Estimates, from a fitted model

Columns: ML-estimated total thermal conductivity [W/(cm K)]; ML-estimated enthalpy of formation [eV/atom]; ML-estimated volume per atom [Å³ per atom]
Al<sub>3</sub>Ag<sub>3</sub>Sn<sub>3</sub>Hg<sub>2</sub>Se<sub>14</sub> | 0.00493 -0.53 26.4
Hf1.12Rh0.392Ru0.588Sb0.9 | 0.064 -0.79 19.08
cubic Zr<sub>0.8</sub>Ti<sub>0.2</sub>CoSb [No. 216] | 0.116 -0.76 18.28
LaS<sub>2</sub>PO | 0.0176 -2.0 21.0
cubic GeV<sub>4</sub>Te<sub>8</sub> [No. 216] | 0.0109 -0.45 25.1
In<sub>2</sub>Hg<sub>3</sub>S<sub>6</sub> | 0.0086 -0.44 24.5
AgInTeO | 0.0201 -0.76 20.3
CuAs<sub>2</sub> | 0.127 -0.07 18.39
AgAlSO | 0.0124 -1.6 16.32
Rb3WBr7 | 0.0067 -1.4 34.5
Ba<sub>0.1</sub>La<sub>2.9</sub>Fe<sub>5</sub>O<sub>12</sub> | 0.0387 -2.5 12.89
B<sub>2</sub>GeS<sub>5</sub> | 0.058 -0.50 21.4
Al<sub>6</sub>FeTe<sub>2</sub> | 0.103 -0.29 19.63
Ag3Te2I8Cl3 | 0.00323 -0.32 34.4
tetragonal BeGeAg<sub>2</sub>Se<sub>4</sub> [No. 82] | 0.0065 -0.40 22.6
CsSn0.11Ge0.89Br3 | 0.00425 -1.3 36.2
Ca<sub>0.2</sub>Ba<sub>0.8</sub>F<sub>2</sub> | 0.0258 -4.2 17.96
NiPTe [P213] | 0.223 -0.31 17.54
Re<sub>3</sub>AuSe<sub>4</sub> | 0.0227 -0.28 20.3
Ga<sub>3</sub>Sn | 0.481 -0.04 21.2
AlCuBr2 | 0.0163 -0.8 25.2
NaHgPS<sub>4</sub> | 0.0083 -0.62 23.5
LiY<sub>0.8</sub>Lu<sub>0.2</sub>F<sub>4</sub> | 0.0451 -4.1 11.87
Ca<sub>3</sub>In<sub>4</sub>Ge<sub>4</sub> | 0.102 -0.43 24.3
YbCd<sub>2</sub>NiBi<sub>5</sub> | 0.104 -0.28 26.7
Ba<sub>13</sub>Dy<sub>8</sub>Mg<sub>4</sub>Pt<sub>4</sub>O<sub>37</sub> | 0.0206 -3.0 14.88
BaCrTe<sub>2</sub>Se<sub>7</sub> | 0.0062 -0.60 27.6
TlCu<sub>0.6</sub>Ag<sub>0.4</sub>Se | 0.00356 -0.27 23.7
Ca<sub>4</sub>H<sub>2</sub>C<sub>3</sub>O<sub>11</sub> | 0.0207 -2.4 11.54
Sb<sub>0.6</sub>Tb<sub>0.4</sub>SeI | 0.0057 -0.9 31.9
InP<sub>0.95</sub>As<sub>0.05</sub>O<sub>4</sub> | 0.065 -2.3 12.02
TaTlCo2S5 | 0.0149 -0.72 20.7